Estimated by a model fitted to DFT

* 3C-Ag(110)/tetragonal RuIn3(101) junction: ML-r²SCAN+rVV10 (remark: this method failed a lab check: work of separation) interfacial work of separation 2.08 J/m^2
* P4/nmm ThOS(001) on Pna21 BiInO3(100): ML-r²SCAN+rVV10 interfacial work of separation 0.93 J/m^2
* cubic ScAl3(110)/orthorhombic LaOS(111) junction: ML-r²SCAN+rVV10 (remark: this method failed a lab check: work of separation) interfacial work of separation 1.61 J/m^2
* Im-3m Mo(110) on I-42m NiSi3P4(102): ML-r²SCAN+rVV10 (remark: this method failed a lab check: work of separation) interfacial work of separation 3.27 J/m^2
* orthorhombic PtSi(011)/hexagonal WB2(0001) junction: ML-r²SCAN+rVV10 interfacial work of separation 4.01 J/m^2
* rutile-type RuO2(100)/monoclinic HfSe3(001) junction: ML-r²SCAN+rVV10 (remark: this method failed a lab check: work of separation) interfacial work of separation 0.32 J/m^2
* Cmcm Hf3AlN(021) on P63/mcm Ta5N6(10-10): ML-r²SCAN+rVV10 interfacial work of separation 3.92 J/m^2
* rhombohedral KLaO2(0001)/orthorhombic Sc2S3(001) junction: ML-r²SCAN+rVV10 interfacial work of separation 0.29 J/m^2
* C49 HfGe2(010)/tetragonal BaMoO4(112) junction: ML-r²SCAN+rVV10 (remark: this method failed a lab check: work of separation) interfacial work of separation 1.09 J/m^2
* tetragonal MoB(001)/orthorhombic Cu3Sn(021) junction: ML-r²SCAN+rVV10 interfacial work of separation 2.76 J/m^2
* orthorhombic Y3Ge5(001)/orthorhombic BaZnOS(010) junction: ML-r²SCAN+rVV10 (remark: this method failed a lab check: work of separation) interfacial work of separation 0.61 J/m^2
* Ce(001) deposited on Mo-terminated SrMoO3(001): ML-r²SCAN+rVV10 (remark: this method has passed no lab check, and failed one on pairs that react) interfacial work of separation 2.86 J/m^2
* CsCl-type TiRe(100)/orthorhombic perovskite SrNbO3(010) junction: ML-r²SCAN+rVV10 interfacial work of separation 3.11 J/m^2
* cubic Laves phase MgCu2(100)/tetragonal Pt2Si(101) junction: ML-r²SCAN+rVV10 interfacial work of separation 2.84 J/m^2
* face-centered cubic Rh(110)/tetragonal Cu2CdSiTe4(103) junction: ML-r²SCAN+rVV10 (remark: this method failed a lab check: work of separation) interfacial work of separation 3.04 J/m^2
* hexagonal LaGa2(10-11)/anti-ThCr2Si2-type La2BiO2(101) junction: ML-r²SCAN+rVV10 interfacial work of separation 1.47 J/m^2
* Im-3m Mo(110) on Pmmn Ag3Sn(100): ML-r²SCAN+rVV10 interfacial work of separation 3.21 J/m^2
* cubic CsPbCl3(100)/post-perovskite CaPtO3(011) junction: ML-r²SCAN+rVV10 interfacial work of separation 1.08 J/m^2
* Os(0001) deposited on LiNbO3(11−20): ML-r²SCAN+rVV10 (remark: this method failed a lab check: a work of adhesion's change between two substrates) interfacial work of separation 1.49 J/m^2
* hexagonal Hf5Ge3(10-10)/cubic Mg2Si(110) junction: ML-r²SCAN+rVV10 (remark: this method failed a lab check: work of separation) interfacial work of separation 2.73 J/m^2
* face-centered cubic Au(110)/bct In(110) junction: ML-r²SCAN+rVV10 interfacial work of separation 2.1 J/m^2
* P63/mmc Ti2AlN(0001) on R-3m KLaO2(10-14): ML-r²SCAN+rVV10 (remark: this method failed a lab check: work of separation) interfacial work of separation 0.89 J/m^2
* Tl(0001) deposited on V2C(110): ML-r²SCAN+rVV10 (remark: this method has passed no lab check, and failed one on pairs that react) interfacial work of separation 1.98 J/m^2
* hexagonal Mg(0001)/rhombohedral double perovskite Ba2BiSbO6(0001) junction: ML-r²SCAN+rVV10 (remark: this method failed a lab check: work of separation) interfacial work of separation 1.19 J/m^2